Estimates, from a fitted model

Sample: Li$_{0.3}$Na$_{1.7}$SiMg. Known ML-estimated band gap energy: 0.49 electron-volts.

The accepted ML-estimated band gap of CsMnVP$_6$O$_{19}$ is 2.53 eV.

In CuIn$_{0.5}$Al$_{0.5}$Se$_2$ the ML-estimated band gap is 1.54 electronvolts at room temperature.

Hint: Cs3Sb0.3Bi1.7Cl9 has an ML-estimated band gap of 3.09 eV.

rhombohedral ScAsSe$_3$ (R-3, No. 148)'s room-temperature ML-estimated band gap is 1.41 eV.

yeah Cu1.85Zn0.132Hg0.528Cd0.44SnS4.1 has an ML-estimated bandgap of 1.4 eV

In BaNdTlTe$_3$ the ML-estimated band gap is 1.5 electron volts at room temperature.

Note that the room-temperature ML-estimated bandgap of Cs$_3$Mn$_2$Pt$_3$S$_{10}$ is 1.2 electron-volts.

Regarding Dy$_2$O$_5$S$_2$Ti$_2$, its ML-estimated energy gap is 2.0 eV.

ML-estimated forbidden gap [SrPrAgS$_3$] = 2.54 eV

The ML-estimated fundamental gap of NbFe$_3$H$_2$O$_8$ is 1.8 electronvolts.

Moreover, In$_{0.75}$Ga$_{0.25}$N has an ML-estimated bandgap of 1.22 electron volts.

As a reference point, HfSe1.8S0.2 has an ML-estimated band gap of 1.31 electron volts.

The standard ML-estimated band gap energy of Cu$_2$Zn$_{0.49}$Cd$_{0.51}$SnS$_4$ is 1.4 eV.

Short answer: ML-estimated energy gap of SrPr$_4$PtI$_4$O$_{18}$ is 2.79 eV.

V$_{4.2}$Ta$_{1.8}$N$_{13}$ has a room-temperature ML-estimated energy gap of 0.37 eV.